Formula, Space group, System, Theory, Migration energy [eV]
Cr₂SeS₂, No. 71, "V_S migration, ion charge: -2, path: the easiest", ML-HSE06 on a learned potential's paths, 1.81
Sr6Mg9PdRh3Au2, C2/m, "Mg migration by the vacancy mechanism, path: the easiest", ML-r2SCAN on a learned potential's paths, 0.90
WNaS₄, No. 3, "V_Na migration, ion charge: 1, path: the easiest", ML-HSE06 on a learned potential's paths, 0.55
Cr₂Tl₂O₇, No. 2, "V_Tl migration, ion charge: 1, path: the easiest", ML-HSE06 on a learned potential's paths, 0.51
IrCoCr₂, No. 139, "Irᵢ migration, path: the easiest", ML-r2SCAN on a learned potential's paths, 0.82
Mg6CoMnO8, P1, "O migration by the vacancy mechanism, charge: -2, path: the easiest", ML-HSE06 on a learned potential's paths, 2.02
Mn2As2O7, C2/m, "Mn migration by the vacancy mechanism, charge: 2, path: the easiest", ML-HSE06 on a learned potential's paths, 1.10
Ru₂Al₂O₇, No. 227, "V_O migration, path: the easiest", ML-r2SCAN on a learned potential's paths, 0.82